Machine-learning estimates:

Calculations on lithium in an interstitial position (Li_i) in tetragonal C12A7 [#82] with an ML model of the study of a defect (r2SCAN, against HSE06's band edges) (remark: further charges may be stable) yield a defect formation enthalpy at mid-gap EF under the growth conditions most favourable to the defect of -0.98 eV.
Calculations on a native oxygen interstitial (O_i) in tetragonal Ra3TiO5 [#140] (at the defect's most favorable μ limit) with ML-r2SCAN with HSE06 band edges (remark: further charges may be stable) yield a defect formation energy at mid-gap of 0.32 eV.
Calculations on Bi on N's site in Ge3N4 [P31c] (in the growth that favours it most) with ML-r2SCAN with HSE06 band edges (remark: further charges may be stable) yield a defect formation energy at mid-gap of 3.83 eV.
With an ML model of the study of a defect (r2SCAN, against HSE06's band edges), we obtain for a cobalt atom occupying an oxygen lattice site (Co_O) in tetragonal Zn3BeO4 [#121] (remark: further charges may be stable) a defect formation enthalpy at mid-gap EF under the growth conditions most favourable to the defect of 2.62 eV.
Calculations on a native selenium interstitial (Se_i) in monoclinic Zn2CdSe3 [#9] (at the defect's most favorable μ limit) with ML-r2SCAN+rVV10 with HSE06 band edges (remark: further charges may be stable) yield a defect formation energy at mid-gap of 2.07 eV.
With ML-r2SCAN with HSE06 band edges, we obtain for hydrogen in an interstitial position (H_i) in orthorhombic ordered Ga0.25Al0.75P [#31] (at the defect's most favorable μ limit) (remark: further charges may be stable) a defect formation energy at mid-gap of 2.04 eV.
Calculations on a tungsten atom occupying a niobium lattice site (W_Nb) in orthorhombic K3NbSe4 [#62] (at the defect's most favorable μ limit) with ML-r2SCAN+rVV10 with HSE06 band edges (remark: further charges may be stable) yield a defect formation energy at mid-gap of -0.21 eV.
Calculations on a hydrogen atom occupying a tellurium lattice site (H_Te) in monoclinic ordered Mg0.5Cd0.5Te [#8] (at the defect's most favorable μ limit) with ML-r2SCAN+rVV10 with HSE06 band edges (remark: further charges may be stable) yield a defect formation energy at mid-gap of 1.93 eV.
With an ML model of the study of a defect (r2SCAN+rVV10, against HSE06's band edges), we obtain for aluminum in an interstitial position (Al_i) in triclinic ordered Sb2Se2.625S0.375 [#2] (remark: further charges may be stable) a defect formation enthalpy at mid-gap EF under the growth conditions most favourable to the defect of 1.35 eV.
With ML-r2SCAN+rVV10 with HSE06 band edges, we obtain for a selenium-on-indium antisite (Se_In) in rhombohedral Zn3In2Se6 [#146] (at the defect's most favorable μ limit) (remark: further charges may be stable) a defect formation energy at mid-gap of 1.64 eV.
Calculations on interstitial Cr in Hf2ON2 [P1] with an ML model of the study of a defect (r2SCAN, against HSE06's band edges) (remark: further charges may be stable) yield a defect formation enthalpy at mid-gap EF under the growth conditions most favourable to the defect of 2.24 eV.
Calculations on a scandium atom occupying a zirconium lattice site (Sc_Zr) in orthorhombic zirconium(IV) nitride with an ML model of the study of a defect (r2SCAN, against HSE06's band edges) (remark: further charges may be stable) yield a defect formation enthalpy at mid-gap EF under the growth conditions most favourable to the defect of 1.12 eV.
Calculations on Pb on Te's site in ZnTe [P6422] with an ML model of the study of a defect (r2SCAN+rVV10, against HSE06's band edges) (remark: further charges may be stable) yield a defect formation enthalpy at mid-gap EF under the growth conditions most favourable to the defect of 2.01 eV.
With ML-r2SCAN+rVV10 with HSE06 band edges, we obtain for a magnesium vacancy (V_Mg) in cubic ordered Mg0.25Cd0.75Te [#215] (at the defect's most favorable μ limit) (remark: further charges may be stable) a defect formation energy at mid-gap of 1.30 eV.
With ML-r2SCAN+rVV10 with HSE06 band edges, we obtain for a sulfur-on-vanadium antisite (S_V) in triclinic KMn3VS6 [#1] (at the defect's most favorable μ limit) (remark: further charges may be stable) a defect formation energy at mid-gap of 1.65 eV.
Calculations on an indium substitutional (In_Ge) in cubic germanium [#227] (at the defect's most favorable μ limit) with ML-r2SCAN with HSE06 band edges (remark: further charges may be stable) yield a defect formation energy at mid-gap of 0.62 eV.
With ML-r2SCAN with HSE06 band edges, we obtain for a magnesium atom occupying a beryllium lattice site (Mg_Be) in orthorhombic CdBeS2 [#33] (at the defect's most favorable μ limit) (remark: further charges may be stable) a defect formation energy at mid-gap of 0.24 eV.
With an ML model of the study of a defect (r2SCAN, against HSE06's band edges), we obtain for zinc in an interstitial position (Zn_i) in orthorhombic yttrium sulfide [#71] (remark: further charges may be stable) a defect formation enthalpy at mid-gap EF under the growth conditions most favourable to the defect of -0.42 eV.
Calculations on Se on Cl's site in Ca3AsCl3 [Pm-3m] (in the growth that favours it most) with ML-r2SCAN+rVV10 with HSE06 band edges (remark: further charges may be stable) yield a defect formation energy at mid-gap of 0.48 eV.
With ML-r2SCAN+rVV10 with HSE06 band edges, we obtain for In on Cu's site in Cu2CdSiTe4 [I-42m] (in the growth that favours it most) (remark: further charges may be stable) a defect formation energy at mid-gap of 1.83 eV.
With ML-r2SCAN with HSE06 band edges, we obtain for a native actinium interstitial (Ac_i) in trigonal AcLa2N3 [#164] (at the defect's most favorable μ limit) (remark: further charges may be stable) a defect formation energy at mid-gap of 3.11 eV.
Calculations on Li on Zn's site in Sr2ZnTe3 [Cc] (in the growth that favours it most) with ML-r2SCAN+rVV10 with HSE06 band edges (remark: further charges may be stable) yield a defect formation energy at mid-gap of -0.11 eV.
With ML-r2SCAN+rVV10 with HSE06 band edges, we obtain for a thulium atom occupying a samarium lattice site (Tm_Sm) in monoclinic SmP3Se6 [#11] (at the defect's most favorable μ limit) (remark: further charges may be stable) a defect formation energy at mid-gap of 0.12 eV.
With ML-r2SCAN+rVV10 with HSE06 band edges, we obtain for La on Sr's site in SrSe [Fm-3m] (in the growth that favours it most) (remark: further charges may be stable) a defect formation energy at mid-gap of -0.89 eV.